{"formula": "GaAs", "sg": "F-43m", "case": "substitutional C on the As site", "xc": "ML-HSE06", "remark": "further charges may be stable", "trap level E_t − E_v (0/-) [eV]": 0.03}
{"formula": "interface of BiGaO₃ with SrTiO₃, strained to KTa₀.₅Sb₀.₅O₃ (001)", "xc": "an ML model of a dielectric-dependent hybrid with spin–orbit coupling", "remark": "this method failed a lab check", "electron barrier from BiGaO₃ into SrTiO₃ [eV]": -0.25}
{"formula": "In0.375Al0.625P/Al0.625Ga0.375As on AlP(110)", "xc": "ML-HSE06 with spin–orbit coupling", "remark": "this method failed a lab check", "hole barrier from In₀.₃₇₅Al₀.₆₂₅P into Al₀.₆₂₅Ga₀.₃₇₅As [eV]": -0.54}
{"formula": "KAl₂GeAs", "sg": "P2₁/c", "case": "(10-2)-oriented surface, from the bulk band edges", "xc": "ML-r²SCAN+rVV10", "IP [eV]": 3.44}
{"formula": "Na2Pb2Te3", "sg": "R-3m", "xc": "ML-r²SCAN+rVV10", "hole effective mass [m_0]": 0.58}
{"formula": "interface of In₀.₂₅Al₀.₇₅As₀.₁₈₇₅P₀.₈₁₂₅ with In₀.₀₆₂₅Al₀.₂₅Ga₀.₆₈₇₅P, strained to GaAs (001)", "xc": "ML-HSE06 with spin–orbit coupling", "remark": "this method failed a lab check", "hole barrier from In₀.₂₅Al₀.₇₅As₀.₁₈₇₅P₀.₈₁₂₅ into In₀.₀₆₂₅Al₀.₂₅Ga₀.₆₈₇₅P [eV]": -0.29}
{"formula": "C₁₄H₁₅N₅S₂", "sg": "P-1", "xc": "ML-HSE06", "estimated bandgap energy [eV]": 3.29}
{"formula": "ScNb₄Al₈Co₅Ru₅", "sg": "Amm2", "case": "neutral Nb vacancy, Nb-rich conditions", "xc": "ML-r2SCAN", "energy of formation [eV]": 3.16}
{"formula": "Ia-3 La₂O₃(110) deposited on Pnma LaLuO₃(001)", "xc": "ML-r²SCAN+rVV10 with HSE06 band edges", "hole barrier from La₂O₃ into LaLuO₃ [eV]": -0.20}
{"formula": "Pm-3m BaNbO3(110) on P-3m1 MgI2(01-11)", "xc": "ML-r²SCAN+rVV10 with HSE06 band edges", "remark": "this method failed a lab check", "electron barrier height [eV]": 1.00}
{"formula": "melt-quenched amorphous Hf₀.₈Si₀.₁₂Zr₀.₀₈Ox", "xc": "ML-r²SCAN+rVV10", "remark": "a learned potential made the glass", "energy of formation [eV/atom]": -3.63}
{"formula": "crystalline Mo3AlC4 on amorphous Al2O3", "xc": "ML-r2SCAN", "remark": "a learned potential made the glass", "unrelaxed W_ad [J m⁻²]": 1.52}
{"formula": "Co₆Pt₂Si", "sg": "P2/c", "xc": "ML-r2SCAN", "ΔE_f [eV/atom]": -0.13}
{"formula": "Ba₃Y₂UN₆", "sg": "C2/m", "xc": "ML-r2SCAN", "electron effective mass m* [m_0]": 0.66}
{"formula": "interface of Zn₀.₃₇₅Cd₀.₆₂₅S₀.₆₈₇₅Te₀.₃₁₂₅ with Al₀.₆₂₅Ga₀.₃₇₅As₀.₄₃₇₅Sb₀.₅₆₂₅, strained to InP (001)", "xc": "ML-HSE06 with spin–orbit coupling", "remark": "this method failed a lab check", "hole barrier from Zn₀.₃₇₅Cd₀.₆₂₅S₀.₆₈₇₅Te₀.₃₁₂₅ into Al₀.₆₂₅Ga₀.₃₇₅As₀.₄₃₇₅Sb₀.₅₆₂₅ [eV]": -0.83}
{"formula": "CaTiO₃", "sg": "I4/mcm", "case": "substitutional Rh on the Ti site, in the growth limit that most favours this defect", "xc": "ML-r²SCAN with HSE06 band edges", "remark": "further charges may be stable", "formation energy for E_F in the middle of the band gap [eV]": 0.17}
{"formula": "Ta₃TiGa₄C₄", "sg": "Pm", "xc": "ML-r2SCAN", "plasma frequency ω_p [eV]": 4.10}
{"formula": "a-Fe₀.₆Hf₀.₂₃Co₀.₁₇", "xc": "ML-r2SCAN", "remark": "a learned potential made the glass", "energy of formation [eV/atom]": -0.01}
{"formula": "interface of β-AlₓIn₁₋ₓGaO₃ (x = 0.5) with β-AlInₓGa₁₋ₓO₃ (x = 0.25), strained to β-AlIn₀.₂₅Ga₀.₇₅O₃ (−201)", "xc": "an ML model of a dielectric-dependent hybrid with spin–orbit coupling", "remark": "this method failed a lab check", "electron barrier from β-Al₀.₅In₀.₅GaO₃ into β-AlIn₀.₂₅Ga₀.₇₅O₃ [eV]": 0.54}
{"formula": "amorphous SiO2/HfO2 with an oxide layer of 50% Nd and 50% Pm", "xc": "ML-r2SCAN", "remark": "a learned potential made the glass; this method failed a lab check; the HfO2 is largely crystalline", "threshold voltage shift [V]": -0.577}
{"formula": "Bi₅In₃", "sg": "P-43m", "xc": "ML-r2SCAN", "plasma frequency ω_p [eV]": 4.58}
{"formula": "Ba₃LaNp₂CrO₁₃", "sg": "P2/c", "xc": "ML-HSE06", "estimated bandgap energy [eV]": 2.62}
{"formula": "PtO₂", "sg": "Pnnm", "case": "substitutional C on the O site", "xc": "ML-r²SCAN with HSE06 band edges", "remark": "further charges may be stable", "trap level E_t − E_v (+/0) [eV]": 0.70}
{"formula": "melt-quenched amorphous Lu₀.₉Hf₀.₁O₁.₅₅", "xc": "ML-r²SCAN+rVV10", "remark": "a learned potential made the glass", "density ρ [g cm⁻³]": 9.33}